Estimates for ideal, clean interfaces

Within ML-r2SCAN+rVV10, a Pr(0001)/SrSe(100) stack (remark: this method failed a lab check: work of separation) is found to have a work of separation of 0.82 J/m².

Within ML-r2SCAN+rVV10, P-3m1 Sc2C(0001) on R3m NiS(10-11) is found to have a work of separation of 3.58 J/m².

a V3Sb(100)/Nb3S4(11-20) stack was studied in ML-r2SCAN+rVV10, where its work of separation equals 2.06 J/m².

Within ML-r2SCAN+rVV10, a Hf(10-11)/Ni3S2(10-11) stack is found to have a work of separation of 3.58 J/m².